Estimates, from a fitted model

# ML-estimated average atomic volume [Å³/atom]
Al3Sc4Zr, 20.5
LiK2AlCl6, 23.6
KEu2F7, 14.94
NaGa2P2HO8 (P-1, triclinic), 12.46
Cs5Cu2Mo2F17, 17.89
Rb3Nb3Si2O13, 14.31
NaBi(SiO3)2 (C2/c, monoclinic), 13.05
Na3Y2Mg3Cl15, 25.4
Mo2As2O3, 15.02
BaS10Cl, 26.5
Ba0.9Sr0.1P2O6, 13.95
CsAsWO6, 16.16
Cs2Sm2Se7, 32.1
Ba2SrSc2O6, 16.00
C4ClH4N2NaTe3, 18.32
Ga3.2Cu0.8H9I2Si, 17.50
P21/c Rb3In2Br11, 35.1
BaCdP1.8V0.2O7, 13.57
Cs2Ge4SnH4O13, 14.33
Ge3Mo, 16.06
Eu4Ga2O9, 14.36
GaPH12N3, 10.28
LiAsH14C2O6, 8.73
ScBiTe3, 31.2